# Properties predicted by machine learning for materials that may not exist (not first-principles results)

glassy Si₀.₇₂Bi₀.₂₈O₀.₇₈N₀.₇₂ by ML-r²SCAN+rVV10 (remark: a learned potential made the glass) => Young's modulus 110 GPa
glassy ZrO₂-TiO₂-Al₂O₃-HfO₂ (25 mol% TiO₂, 5.2 mol% HfO₂ and 4.2 mol% Al₂O₃, balance ZrO₂) by ML-r²SCAN+rVV10 (remark: a learned potential made the glass) => Young's modulus 138 GPa
amorphous Zr73Ag21Ti6 oxide by ML-r²SCAN+rVV10 (remark: a learned potential made the glass) => Young's modulus 122 GPa
melt-quenched amorphous Fe₆₄Ca₂₂Pt₁₄ by ML-r²SCAN (remark: a learned potential made the glass; the modulus is about 15% above a fully relaxed glass's) => Young's modulus 69 GPa
amorphous Hf72Ta18Ni10 oxide by ML-r²SCAN+rVV10 (remark: a learned potential made the glass) => Young's modulus 139 GPa
amorphous Sb51Ge49 by ML-r²SCAN+rVV10 (remark: a learned potential made the glass) => Young's modulus 44.7 GPa
glassy In₄₅Ge₃₁Sb₂₄ by ML-r²SCAN+rVV10 (remark: a learned potential made the glass) => Young's modulus 47.7 GPa
amorphous Si74Y17Al9 oxynitride with 72% N by ML-r²SCAN+rVV10 (remark: a learned potential made the glass) => Young's modulus 180 GPa
amorphous La64Na36 oxide by ML-r²SCAN+rVV10 (remark: a learned potential made the glass) => Young's modulus 60 GPa
glassy Sb₃₀Te₂₇Se₂₂Ge₂₁ by ML-r²SCAN+rVV10 (remark: a learned potential made the glass) => Young's modulus 24.4 GPa
amorphous Hf56La44 oxynitride with 30% N by ML-r²SCAN+rVV10 (remark: a learned potential made the glass) => Young's modulus 108 GPa
amorphous Ti66Sr34 oxide by ML-r²SCAN+rVV10 (remark: a learned potential made the glass) => Young's modulus 86 GPa